Estimates, from a fitted model

# ML-estimated C11 [GPa]; ML-estimated thermal conductivity [W/(m K)]; ML-estimated melting point [K]; ML-estimated Debye temperature [K]; ML-estimated hardness [GPa]
La₀.₁Ce₀.₉Te₁.₉₅ = 99 4.43 1734 204 2.1
Fe₀.₇₇Mn₀.₂₃ = 193 24.4 1616 440 3.6
Tl₁.₇K₀.₃S = 33.3 0.54 764 114 0.40
Mo3Sb6.52Te0.48 = 184 4.07 1474 285 4.5
LuRhMo₅ = 352 23.2 2125 348 6.6
GaP₀.₉₈O₀.₀₂ = 131 45.8 1621 436 9
Zr₆CrN₉ = 384 4.95 2381 567 19
Ta₃AgO₇F₂ = 267 1.70 1570 325 7.4